Surrogate-model predictions for real and hypothetical materials (not simulated directly):

Calculations on the NaSbO3/NaxAg1−xTaO3 (x = 0.5) interface on a (001) BiAlO3 substrate with an ML model of a dielectric-dependent hybrid + spin-orbit coupling (remark: this method failed a lab check) yield a band offset VBM(NaSbO3) − VBM(Na0.5Ag0.5TaO3) of -1.6 eV.
Calculations on the KNbO3/BaxPb1−xTiO3 (x = 0.5) interface on a (001) SrTiO3 substrate with an ML model of a dielectric-dependent hybrid + spin-orbit coupling (remark: this method failed a lab check) yield a band offset VBM(KNbO3) − VBM(Ba0.5Pb0.5TiO3) of -1.0 eV.
Calculations on the β-(AlxGa1−x)2O3 (x = 0.75)/β-Ga2O3 interface on a (001) β-Al0.5Ga1.5O3 substrate with an ML model of a dielectric-dependent hybrid + spin-orbit coupling (remark: this method failed a lab check) yield a band offset VBM(β-Al1.5Ga0.5O3) − VBM(β-Ga2O3) of -0.3 eV.
Calculations on the β-Al0.75In0.5Ga0.75O3/β-(AlxGa1−x)2O3 (x = 0.25) interface on a (−201) β-Y2O3 substrate with an ML model of a dielectric-dependent hybrid + spin-orbit coupling (remark: this method failed a lab check) yield a band offset VBM(β-Al0.75In0.5Ga0.75O3) − VBM(β-Al0.5Ga1.5O3) of 0.1 eV.
Calculations on the SrxPb1−xTiO3 (x = 0.5)/KxNa1−xSbO3 (x = 0.5) interface on a (001) SrTiO3 substrate with an ML model of a dielectric-dependent hybrid + spin-orbit coupling (remark: this method failed a lab check) yield a band offset VBM(Sr0.5Pb0.5TiO3) − VBM(K0.5Na0.5SbO3) of 1.8 eV.
Calculations on the β-AlGaO3/β-Al0.5In0.25Ga1.25O3 interface on a (010) β-Al1.25Ga0.75O3 substrate with an ML model of a dielectric-dependent hybrid + spin-orbit coupling (remark: this method failed a lab check) yield a band offset VBM(β-AlGaO3) − VBM(β-Al0.5In0.25Ga1.25O3) of -0.2 eV.
With an ML model of a dielectric-dependent hybrid + spin-orbit coupling, we obtain for β-Al1.25In0.25Ga0.5O3/β-Al0.5Ga1.5O3 on β-AlGaO3(010) (remark: this method failed a lab check) a band offset VBM(β-Al1.25In0.25Ga0.5O3) − VBM(β-Al0.5Ga1.5O3) of -0.2 eV.
With an ML model of a dielectric-dependent hybrid + spin-orbit coupling, we obtain for the β-AlInxGa1−xO3 (x = 0.5)/β-AlGaO3 interface on a (001) β-Al0.5Ga1.5O3 substrate (remark: this method failed a lab check) a band offset VBM(β-AlIn0.5Ga0.5O3) − VBM(β-AlGaO3) of 0.3 eV.
Calculations on the PbHfxSn1−xO3 (x = 0.25)/SrZrO3 interface on a (001) SrSn0.75Ti0.25O3 substrate with an ML model of a dielectric-dependent hybrid + spin-orbit coupling (remark: this method failed a lab check) yield a band offset VBM(PbHf0.25Sn0.75O3) − VBM(SrZrO3) of 1.0 eV.
With an ML model of a dielectric-dependent hybrid + spin-orbit coupling, we obtain for β-Al1.5In0.5O3/β-Al0.5Ga1.5O3 on β-Al0.25Ga1.75O3(001) (remark: this method failed a lab check) a band offset VBM(β-Al1.5In0.5O3) − VBM(β-Al0.5Ga1.5O3) of -0.3 eV.
With an ML model of a dielectric-dependent hybrid + spin-orbit coupling, we obtain for the KTaxSb1−xO3 (x = 0.5)/Ba0.5Pb0.5Zr0.75Ge0.25O3 interface on a (001) Sr0.5Pb0.5TiO3 substrate (remark: this method failed a lab check) a band offset VBM(KTa0.5Sb0.5O3) − VBM(Ba0.5Pb0.5Zr0.75Ge0.25O3) of -1.3 eV.
With an ML model of a dielectric-dependent hybrid + spin-orbit coupling, we obtain for the β-AlGaO3/β-AlxIn1−xGaO3 (x = 0.75) interface on a (001) β-Al0.75Ga1.25O3 substrate (remark: this method failed a lab check) a band offset VBM(β-AlGaO3) − VBM(β-Al0.75In0.25GaO3) of -0.1 eV.
Calculations on the AgNbO3/AgTaO3 interface on a (001) K0.5Ag0.5TaO3 substrate with an ML model of a dielectric-dependent hybrid + spin-orbit coupling (remark: this method failed a lab check) yield a band offset VBM(AgNbO3) − VBM(AgTaO3) of 0.2 eV.
With an ML model of a dielectric-dependent hybrid + spin-orbit coupling, we obtain for the KTaO3/NaNbO3 interface on a (001) LaAlO3 substrate (remark: this method failed a lab check) a band offset VBM(KTaO3) − VBM(NaNbO3) of 0.0 eV.
Calculations on the β-AlGaO3/β-Al0.5In0.25Ga1.25O3 interface on a (−201) β-Al0.5Ga1.5O3 substrate with an ML model of a dielectric-dependent hybrid + spin-orbit coupling (remark: this method failed a lab check) yield a band offset VBM(β-AlGaO3) − VBM(β-Al0.5In0.25Ga1.25O3) of -0.4 eV.
With an ML model of a dielectric-dependent hybrid + spin-orbit coupling, we obtain for the BaxPb1−xZrO3 (x = 0.5)/SrxPb1−xHfO3 (x = 0.5) interface on a (001) LaInO3 substrate (remark: this method failed a lab check) a band offset VBM(Ba0.5Pb0.5ZrO3) − VBM(Sr0.5Pb0.5HfO3) of -0.2 eV.
Calculations on the β-(AlxGa1−x)2O3 (x = 0.625)/β-(InxGa1−x)2O3 (x = 0.125) interface on a (010) β-Al0.75In0.25GaO3 substrate with an ML model of a dielectric-dependent hybrid + spin-orbit coupling (remark: this method failed a lab check) yield a band offset VBM(β-Al1.25Ga0.75O3) − VBM(β-In0.25Ga1.75O3) of 0.0 eV.
With an ML model of a dielectric-dependent hybrid + spin-orbit coupling, we obtain for the β-AlxIn1−xGaO3 (x = 0.5)/β-(AlxIn1−x)2S3 (x = 0.375) interface on a (−201) β-In0.25Ga1.75O3 substrate (remark: this method failed a lab check) a band offset VBM(β-Al0.5In0.5GaO3) − VBM(β-Al0.75In1.25S3) of 0.2 eV.
With an ML model of a dielectric-dependent hybrid + spin-orbit coupling, we obtain for β-Al1.25In0.25Ga0.5O3/β-Al0.75Ga1.25O3 on β-AlGaO3(−201) (remark: this method failed a lab check) a band offset VBM(β-Al1.25In0.25Ga0.5O3) − VBM(β-Al0.75Ga1.25O3) of 0.1 eV.
With an ML model of a dielectric-dependent hybrid + spin-orbit coupling, we obtain for β-Al0.75In0.5Ga0.75O3/β-Al1.5Ga0.5O3 on β-Al0.5Ga1.5O3(001) (remark: this method failed a lab check) a band offset VBM(β-Al0.75In0.5Ga0.75O3) − VBM(β-Al1.5Ga0.5O3) of 0.5 eV.
With an ML model of a dielectric-dependent hybrid + spin-orbit coupling, we obtain for BaSnO3/Ba0.5Pb0.5Zr0.5Sn0.5O3 on PbZrO3(001) (remark: this method failed a lab check) a band offset VBM(BaSnO3) − VBM(Ba0.5Pb0.5Zr0.5Sn0.5O3) of -0.7 eV.
With an ML model of a dielectric-dependent hybrid + spin-orbit coupling, we obtain for the β-(InxGa1−x)2O3 (x = 0.125)/β-(AlxGa1−x)2O3 (x = 0.75) interface on a (−201) β-AlGaO3 substrate (remark: this method failed a lab check) a band offset VBM(β-In0.25Ga1.75O3) − VBM(β-Al1.5Ga0.5O3) of 0.6 eV.
With an ML model of a dielectric-dependent hybrid + spin-orbit coupling, we obtain for the PbHfO3/KTaO3 interface on a (001) LaScO3 substrate (remark: this method failed a lab check) a band offset VBM(PbHfO3) − VBM(KTaO3) of 0.8 eV.
With an ML model of a dielectric-dependent hybrid + spin-orbit coupling, we obtain for LaAl0.75Sc0.25O3/LaAlO3 on Sr0.5Pb0.5Ti0.75Ge0.25O3(001) (remark: this method failed a lab check) a band offset VBM(LaAl0.75Sc0.25O3) − VBM(LaAlO3) of 0.0 eV.
Calculations on the LaScO3/KxAg1−xTaO3 (x = 0.5) interface on a (001) BiScO3 substrate with an ML model of a dielectric-dependent hybrid + spin-orbit coupling (remark: this method failed a lab check) yield a band offset VBM(LaScO3) − VBM(K0.5Ag0.5TaO3) of -0.3 eV.
With an ML model of a dielectric-dependent hybrid + spin-orbit coupling, we obtain for β-Al0.25In0.25Ga1.5O3/β-AlIn0.25Ga0.75O3 on β-Al0.25In0.25Ga1.5O3(010) (remark: this method failed a lab check) a band offset VBM(β-Al0.25In0.25Ga1.5O3) − VBM(β-AlIn0.25Ga0.75O3) of 0.1 eV.
Calculations on the β-Al1.25In0.5Ga0.25O3/β-(AlxGa1−x)2O3 (x = 0.625) interface on a (001) β-Ga2O3 substrate with an ML model of a dielectric-dependent hybrid + spin-orbit coupling (remark: this method failed a lab check) yield a band offset VBM(β-Al1.25In0.5Ga0.25O3) − VBM(β-Al1.25Ga0.75O3) of 0.1 eV.
With an ML model of a dielectric-dependent hybrid + spin-orbit coupling, we obtain for the β-(AlxGa1−x)2O3 (x = 0.625)/β-AlxIn1−xGaO3 (x = 0.75) interface on a (001) β-Al0.25In0.5Ga1.25O3 substrate (remark: this method failed a lab check) a band offset VBM(β-Al1.25Ga0.75O3) − VBM(β-Al0.75In0.25GaO3) of -0.1 eV.
With an ML model of a dielectric-dependent hybrid + spin-orbit coupling, we obtain for the KxAg1−xNbO3 (x = 0.5)/CaZrO3 interface on a (001) SrHf0.25Ti0.75O3 substrate (remark: this method failed a lab check) a band offset VBM(K0.5Ag0.5NbO3) − VBM(CaZrO3) of 0.8 eV.
Calculations on the NaxAg1−xNbO3 (x = 0.5)/KTaxNb1−xO3 (x = 0.75) interface on a (001) PbSn0.75Ti0.25O3 substrate with an ML model of a dielectric-dependent hybrid + spin-orbit coupling (remark: this method failed a lab check) yield a band offset VBM(Na0.5Ag0.5NbO3) − VBM(KTa0.75Nb0.25O3) of 0.5 eV.
With an ML model of a dielectric-dependent hybrid + spin-orbit coupling, we obtain for the β-(AlxGa1−x)2O3 (x = 0.75)/β-(AlxIn1−x)2O3 (x = 0.75) interface on a (−201) β-Al0.25Ga1.75O3 substrate (remark: this method failed a lab check) a band offset VBM(β-Al1.5Ga0.5O3) − VBM(β-Al1.5In0.5O3) of -0.3 eV.
With an ML model of a dielectric-dependent hybrid + spin-orbit coupling, we obtain for β-Al0.75In0.25GaO3/β-Al0.75Ga1.25O3 on β-In2O3(001) (remark: this method failed a lab check) a band offset VBM(β-Al0.75In0.25GaO3) − VBM(β-Al0.75Ga1.25O3) of 0.0 eV.